Surrogate-model predictions

- Bi(011̄2) [R3̄m]/TaRu(111) [P4/mmm]: estimated r2SCAN+rVV10 work of separation 2.6 J/m²